crystal & functional & valence offset (film less substrate) [eV] \\
\hline
InGaSb2(100) [zincblende (110)]/SrAl4O7(001) heterointerface & ML-r2SCAN+rVV10 with HSE06 band edges & 3.28 \\
BaMg2Sb2(0001)/cubic CdSe(100) heterointerface & ML-r2SCAN+rVV10 with HSE06 band edges & 0.92 \\